Machine-learning estimates, not calculations

α-alumina, iodine replacing oxygen next to carbon replacing aluminum (IO–CAl); estimated HSE06 hybrid DFT; E_bind (positive = bound) for (C_Al–I_O)⁴⁺ formed from C_Al²⁺ + I_O²⁺ 1 eV
monoclinic zirconia [P2₁/c, No. 14], Seᵢ migration, q = +2; estimated HSE06 hybrid DFT; migration barrier 2.54 eV
germanium, hydrogen in an interstitial position next to substitutional copper (Hᵢ–Cu_Ge); estimated HSE06 hybrid DFT; E_bind (positive = bound) for (Cu_Ge–Hᵢ)⁰ formed from Cu_Ge¹⁻ + Hᵢ¹⁺ 1.06 eV
gallium nitride, interstitial gallium next to carbon replacing gallium (Gaᵢ–C_Ga); surrogate HSE06 hybrid DFT (remark: shallow levels aren't counted); (0/1+) defect level above the top of the valence band 2.88 eV
bixbyite indium oxide [Ia3̄, No. 206], vacancy-assisted diffusion of substitutional nitrogen on oxygen sites, q = +3; ML-HSE06 hybrid DFT; migration barrier 1.58 eV
rutile titanium dioxide [P4₂/mnm, No. 136], silicon replacing titanium next to indium replacing titanium (SiTi–InTi); estimated HSE06 hybrid DFT (remark: shallow levels aren't counted); (0/1+) defect level above the top of the valence band 0.43 eV
α-quartz silica [P3₂21, No. 154], Feᵢ migration, q = +3; ML-r2SCAN meta-GGA; migration barrier 0.24 eV
zinc oxide, zirconium replacing zinc next to fluorine replacing oxygen (ZrZn–FO); ML-predicted HSE06 hybrid DFT (remark: shallow levels aren't counted); (1+/3+) defect level above the top of the valence band 2.31 eV
gallium arsenide, indium replacing gallium next to germanium replacing gallium (InGa–GeGa); surrogate HSE06 hybrid DFT; E_bind (positive = bound) for (Ge_Ga–In_Ga)¹⁺ formed from Ge_Ga¹⁺ + In_Ga⁰ 0 eV
zirconium silicate [I4₁/amd, No. 141], titanium replacing silicon next to nitrogen replacing oxygen (TiSi–NO); ML-estimated HSE06 hybrid DFT; E_bind (positive = bound) for (N_O–Ti_Si)²⁻ formed from N_O¹⁻ + Ti_Si¹⁻ -0.65 eV
β-gallium oxide [C2/m, No. 12], vacancy-assisted diffusion of substitutional sodium on gallium sites, q = -5; ML-predicted r2SCAN meta-GGA; migration barrier 1.97 eV
m-hafnium oxide, iron in an interstitial position next to antisite oxygen on the hafnium sublattice (Feᵢ–O_Hf); ML-predicted HSE06 hybrid DFT; E_bind (positive = bound) for Fermi level at the conduction band minimum 1.75 eV